Crystal	Space group	System	Theory	Remark	Result
LaTi2BiAs	#129	-	ML-r²SCAN	-	Drude plasma frequency 2.41 eV
crystalline V3TiN4 on a-SiO2	-	-	ML-r²SCAN	a learned potential made the glass; this method failed a lab check	effective gate work function φm,eff 3.85 eV
Cu3NbTe4	#215	Nb on the Cu site	ML-DD-RSH-CAM	further charges may be stable	acceptor level (0/−1) above Ev 1.32 eV
ScAuSn(100) with a hexagonal MoTe2(0001) overlayer	-	-	ML-r²SCAN+rVV10 with HSE06 band edges	-	Ev(film) - Ev(substrate) -0.99 eV
ordered Ba2Zr0.75Ti0.25Se0.5S3.5	#12	-	ML-r²SCAN+rVV10	-	hole effective mass mp* 1.21 m_e
La4Ni3Os	Pmm2	(001) surface	ML-r²SCAN	-	E_surf 0.58 J/m²
Hf2Ti	#62	-	ML-r²SCAN	-	bulk elastic modulus 106 GPa
amorphous P17S83	-	-	ML-r²SCAN+rVV10	a learned potential made the glass	dens. 2.05 g/cm³
largely disordered Be3Co on a-Al2O3	-	-	ML-r²SCAN	a learned potential made the glass	unrelaxed work of separation 3.01 J/m²
Pca21 HfO2(100) on F-43m AlAs(111)A	-	-	ML-r²SCAN+rVV10	this method failed a lab check	work of separation (WoS) 1.61 J/m²
V3Rh/c-BN(001) contact	-	-	ML-r²SCAN with HSE06 band edges	this method failed a lab check	n-type Schottky barrier 3.34 eV
InAs1−xPx (x = 0.25)/AlAs1−xSbx (x = 0.6875) heterojunction, strained to InP (001)	-	-	ML-HSE06 with spin–orbit coupling	this method failed a lab check	Ev(first layer) - Ev(second layer) -0.19 eV
Sc2Sb/GaN(000-1) contact	-	-	ML-r²SCAN with HSE06 band edges	this method failed a lab check	n-type Schottky barrier 0.23 eV
Ni3SnO5	#41	-	ML-r²SCAN+U	-	hole effective mass mp* 2.52 m_e
FeBeSi	#194	neutral vacant Fe site, under iron-rich conditions	ML-r²SCAN	-	formation energy E_f 0.72 eV
Y2OsC (10-10)	#194	-	ML-r²SCAN	-	work function 2.91 eV
Mo2C/AlGaAs2(001) contact	-	-	ML-r²SCAN	-	specific interfacial energy 1.72 J/m²
MgO(100) with a CuAlS2(110) overlayer, coincidence cell 2	-	-	ML-r²SCAN+rVV10 with HSE06 band edges	-	Ev(film) - Ev(substrate) 1.51 eV
GdY(PO4)2 (0 0 1)	#119	from the bulk band edges	ML-r²SCAN	-	valence band maximum below the vacuum level 7.89 eV
Ag3As	#191	-	ML-r²SCAN+rVV10	-	estimated energy gap 0.00 eV
Fe(110) on TiO2-ended SrTiO3(001) (cubic perovskite structure)	-	-	ML-r²SCAN+rVV10 with HSE06 band edges	-	n-type Schottky barrier 0.23 eV
amorphous 54In2O3·28Ga2O3·18B2O3	-	-	ML-r²SCAN	a learned potential made the glass	static k value 13.0
Sr2NdRuO6 (2 0 -1)	#12	from the bulk band edges	ML-r²SCAN	4f levels left out	valence band maximum below the vacuum level 3.19 eV
Ba2Si3O8	P21/c	K on Ba's site	ML-r²SCAN with HSE06 band edges	further charges may be stable	acceptor level (0/−1) above Ev 1.73 eV